# Output of a DFT surrogate for real and hypothetical materials

[ML-HSE06] Zn3(RhO3)2 in P-1, (1-10) surface, from the bulk band edges: electron affinity = 3.43 eV
[ML-HSE06] BaCdCu14Ni4O13 in P-3m1, (10-10) surface, from the bulk band edges: electron affinity = 3.06 eV
[ML-r²SCAN] NH4PbI3 in Pnma, (101) surface, from the bulk band edges: electron affinity = 3.26 eV
[ML-HSE06] bismuth zirconium tungsten oxide BiZr7W16O64 in P1, no. 1, (10-4)-oriented surface, from the bulk band edges: electron affinity = 6.34 eV
[ML-r²SCAN] AsSSn in P21/c, no. 14, (010)-oriented surface, from the bulk band edges: electron affinity = 4.16 eV
[ML-HSE06] barium indium osmium sulfide Ba2InOsS6 in P21/c, no. 14, (010)-oriented surface, from the bulk band edges: electron affinity = 4.65 eV
[ML-r²SCAN] AgAsGe2O6 in C2/c, no. 15, (010)-oriented surface, from the bulk band edges: electron affinity = 4.03 eV
[ML-r²SCAN] strontium tin oxide Sr3Sn2O7 in Fdd2, no. 43, (110)-oriented surface, from the bulk band edges: electron affinity = 2.99 eV
[ML-r2SCAN+U] BaSnO3 in R3c, (11-20) surface, from the bulk band edges: electron affinity = 4.82 eV
[ML-r2SCAN+rVV10] ordered Mg0.2Zn0.8Se in P21212, no. 18, (101)-oriented surface, from the bulk band edges: electron affinity = 4.09 eV
[ML-HSE06] aluminum telluride Al2Te5 in C2/m, no. 12, (20-1)-oriented surface, from the bulk band edges: electron affinity = 3.70 eV
[ML-r²SCAN] lithium tantalum tungsten oxide LiTaWO6 in P-421m, no. 113, (001)-oriented surface, from the bulk band edges: electron affinity = 3.77 eV
[ML-HSE06] SrFe2Hg2O6 in I4/mmm, (105) surface, from the bulk band edges: electron affinity = 3.72 eV
[ML-r²SCAN] Zn2Ge2AsP3 in C2, (11-1) surface, from the bulk band edges: electron affinity = 3.89 eV
[ML-HSE06] ordered CdTe0.5Se0.5 in P3m1, no. 156, (10-10)-oriented surface, from the bulk band edges: electron affinity = 4.73 eV
[ML-HSE06] Er3Co3Sb4 in I-43d, (110) surface, from the bulk band edges (remark: 4f levels left out): electron affinity = 3.66 eV